Estimates, from a fitted model

Columns: ML-estimated thermal conductivity [W/(m K)]; ML-estimated formation enthalpy [eV atom⁻¹]; ML-estimated bulk modulus K [GPa]; ML-estimated Debye θ [kelvin]; ML-estimated average volume per atom [Å^3]
TiSc2P12 | 4.4 -0.63 93 520 16.87
BeAl1.99Mo0.01O4 | 33 -3.4 245 1100 8.11
Mn3Si2Se6 | 3.1 -0.71 35.8 200 22.9
AgGa0.25In2.75Se5 | 1.0 -0.56 36.4 180 27.6
RbCdSb3F18 | 1.3 -2.5 19.3 210 15.39
La3Ga5O12 | 4.6 -2.9 138 450 13.28
CeNi2P2 (I4/mmm) | 10 -1.0 109 380 14.93
AlInNi2O5 | 6.4 -2.0 192 530 10.40
SnGe3 | 8 0.02 68 300 25.2
HfRuSb | 10 -0.67 156 250 19.66
Cd0.94Zn0.06Te | 3.1 -0.51 41.6 160 33.0
Rb2NaPt7 | 23 -0.24 116 210 19.50
IrSiTe | 10 -0.50 147 360 18.96
ordered Li0.5K0.5GaSe2 | 1.7 -1.1 30.2 210 25.5
RbSmH2C2SeO9 | 1.1 -1.8 37.9 290 13.20
Ca3GaP3 | 2.5 -1.1 56 380 23.2
Ba0.036Gd2.964Fe5O12 | 4.4 -2.6 157 500 12.12
LiY0.97Er0.03F4 | 5.3 -4.1 82 430 11.95
Fe(Mo3Se4)2 | 2.0 -0.54 62 220 19.82
SrSb3 | 3.1 -0.55 34.6 180 31.3
CdCl (cadmium monochloride) | 1.3 -1.0 23.1 160 25.8
Nb3Fe0.06Pd0.94 | 10 -0.17 210 330 17.03
AlGe2HO6 | 5.4 -2.2 72 510 11.07
TiGeO4 | 5.0 -2.6 215 680 10.06
Rb3Al3Mo2W8O32 | 2.8 -2.4 86 360 14.23
YHW2O8 | 2.9 -2.5 120 350 11.79
Mg2Ge0.29Si0.71 | 4.0 -0.28 54 540 21.4
PtCr2S4 (#227) | 3.5 -0.76 91 320 17.00
NbCo0.94Ni0.06O4 | 3.3 -2.2 182 540 11.49
Ca2HgSbSe5 | 0.60 -1.1 42.8 190 26.7
Cr1.9Co0.1O3 | 11 -2.3 228 680 9.73
ZrV4Si3 | 14 -0.67 173 590 14.27